Neural-network predictions for possibly hypothetical materials:

[ML-r²SCAN] Sr2Ag3Au (space group #146): ħω_p = 3.83 eV